hexagonal NaCaAs (space group P6_3/mmc), (10-12) face by ML-r2SCAN => azimuthally averaged tensile surface stress 0.3 N/m
tetragonal V5Bi3 (space group I4/mcm), (100) face by ML-r2SCAN => azimuthally averaged tensile surface stress 0.7 N/m
triclinic CuZn2AlS4 (space group P-1), (101) face by ML-r2SCAN => azimuthally averaged tensile surface stress -0.1 N/m
orthorhombic CeZrI2N2 (space group Cmmm), (100) face by ML-r2SCAN => azimuthally averaged tensile surface stress 0.2 N/m
orthorhombic MoAg2 (space group Immm), (103) face by ML-r2SCAN => azimuthally averaged tensile surface stress 1.8 N/m
rhombohedral CaMn(CS3)2 (space group R-3), (10-14) face by ML-r2SCAN => azimuthally averaged tensile surface stress 0.4 N/m
orthorhombic SO3 (space group Pbcm), (100) face by ML-r2SCAN => azimuthally averaged tensile surface stress 0.1 N/m
Nd2O2(TeO4) (space group P1), (110) surface by ML-r2SCAN => azimuthally averaged tensile surface stress 0.6 N/m
orthorhombic Y2TlSbTe2Se4 (space group Cmm2), (201) face by ML-r2SCAN+rVV10 => azimuthally averaged tensile surface stress 0.3 N/m
monoclinic Fe(GaO4)F (space group C2/c), (111) face by ML-r2SCAN+U => azimuthally averaged tensile surface stress 0.4 N/m
orthorhombic Cd2Ge2Sb3P (space group Cccm), (010) face by ML-r2SCAN+rVV10 => azimuthally averaged tensile surface stress 0.6 N/m
tetragonal CdCu4S5 (space group I-4m2), (100) face by ML-r2SCAN => azimuthally averaged tensile surface stress 0.3 N/m
HfPdAg (space group Pnma), (001) surface by ML-r2SCAN => azimuthally averaged tensile surface stress 2.1 N/m
Sr5Zr3F22 (space group P21212), (001) surface by ML-r2SCAN => azimuthally averaged tensile surface stress 0.4 N/m
tetragonal Ni3B (space group I-4), (110) face by ML-r2SCAN => azimuthally averaged tensile surface stress 2.4 N/m
orthorhombic MgAl2TeS5 (space group Cmce), (110) face by ML-r2SCAN+rVV10 => azimuthally averaged tensile surface stress 0.2 N/m
hexagonal ScMn6Si6 (space group P6/mmm), (0001) face by ML-r2SCAN => azimuthally averaged tensile surface stress 1.1 N/m
tetragonal RbInSe2 (space group I4/mcm), (101) face by ML-r2SCAN+rVV10 => azimuthally averaged tensile surface stress 0.2 N/m
monoclinic AgHgInS3 (space group Cm), (010) face by ML-r2SCAN+rVV10 => azimuthally averaged tensile surface stress 0.3 N/m
triclinic KMo3Se4 (space group P-1), (01-1) face by ML-r2SCAN => azimuthally averaged tensile surface stress 0.2 N/m
monoclinic Ga(SO4)(OH) (space group P2_1/c), (10-2) face by ML-r2SCAN => azimuthally averaged tensile surface stress 0.8 N/m
Fe2XeCl10 (space group P-1), (100) surface by ML-r2SCAN+U+rVV10 => azimuthally averaged tensile surface stress 0.0 N/m
tetragonal Hf3Ge2 (space group P4/mbm), (301) face by ML-r2SCAN => azimuthally averaged tensile surface stress 1.8 N/m
Ti3Fe2NiC3 (space group P-62m), (10-10) surface by ML-r2SCAN => azimuthally averaged tensile surface stress 1.6 N/m